ML estimates for possibly hypothetical materials

We ran ML-HSE06 + spin-orbit coupling on an Al₀.₆₂₅Ga₀.₃₇₅As₀.₆₈₇₅P₀.₃₁₂₅/AlP heterostructure on a (001) GaP substrate (remark: this method failed a lab check) and found that its band offset VBM(first layer) − VBM(second layer) is 0.78 eV.
We ran ML-HSE06 + spin-orbit coupling on an InₓGa₁₋ₓAs (x = 0.5)/GaAs₁₋ₓPₓ (x = 0.375) heterostructure on a (001) ZnSe substrate (remark: this method failed a lab check) and found that its band offset VBM(first layer) − VBM(second layer) is 0.30 eV.
We ran ML-HSE06 + spin-orbit coupling on a HgₓZn₁₋ₓSe (x = 0.5)/InₓGa₁₋ₓAs (x = 0.125) heterostructure on a (001) Al₀.₂₅Ga₀.₇₅As substrate (remark: this method failed a lab check) and found that its band offset VBM(first layer) − VBM(second layer) is -0.35 eV.
We ran ML-HSE06 + spin-orbit coupling on a GaSb/AlAs₁₋ₓSbₓ (x = 0.625) heterostructure on a (001) GaAs substrate (remark: this method failed a lab check) and found that its band offset VBM(first layer) − VBM(second layer) is 0.81 eV.
We ran ML-HSE06 + spin-orbit coupling on GaP/Hg0.4375Zn0.5Mg0.0625S0.875Te0.125 on In0.275Al0.725As(110) (remark: this method failed a lab check) and found that its band offset VBM(first layer) − VBM(second layer) is 0.49 eV.
When an InAs₁₋ₓPₓ (x = 0.625)/In₀.₀₆₂₅Al₀.₉₃₇₅As₀.₉₃₇₅Sb₀.₀₆₂₅ heterostructure on a (110) GaSb substrate is calculated with ML-HSE06 + spin-orbit coupling (remark: this method failed a lab check), the band offset VBM(first layer) − VBM(second layer) is -0.05 eV.
When In0.375Al0.375Ga0.25As0.625P0.375/Al0.3125Ga0.6875As0.625P0.375 on Ge(110) is calculated with ML-HSE06 + spin-orbit coupling (remark: this method failed a lab check), the band offset VBM(first layer) − VBM(second layer) is 0.05 eV.
When Al0.5Ga0.5P/GaSb on InP(001) is calculated with ML-HSE06 + spin-orbit coupling (remark: this method failed a lab check), the band offset VBM(first layer) − VBM(second layer) is -1.16 eV.
When an InSb/In₀.₄₃₇₅Al₀.₅₆₂₅As₀.₁₂₅Sb₀.₈₇₅ heterostructure on a (001) CdTe substrate is calculated with ML-HSE06 + spin-orbit coupling (remark: this method failed a lab check), the band offset VBM(first layer) − VBM(second layer) is 0.23 eV.
When In0.75Al0.25As0.25P0.75/GaAs on In0.75Ga0.25P(110) is calculated with ML-HSE06 + spin-orbit coupling (remark: this method failed a lab check), the band offset VBM(first layer) − VBM(second layer) is -0.45 eV.
When a MgₓZn₁₋ₓO (x = 0.375)/InₓGa₁₋ₓN (x = 0.125) heterostructure on a (0001) In₀.₁₂₅Ga₀.₈₇₅N substrate is calculated with ML-HSE06 + spin-orbit coupling (remark: this method failed a lab check), the band offset VBM(first layer) − VBM(second layer) is -0.39 eV.
We ran ML-HSE06 + spin-orbit coupling on an InₓGa₁₋ₓP (x = 0.1875)/InₓGa₁₋ₓP (x = 0.5) heterostructure on a (001) GaP substrate (remark: this method failed a lab check) and found that its band offset VBM(first layer) − VBM(second layer) is -0.11 eV.